Properties predicted by machine learning for known or invented materials:

When amorphous Zr87Al13 oxynitride with 50% N is calculated with ML-r2SCAN+rVV10 (remark: a learned potential made the glass), the E is 152 GPa.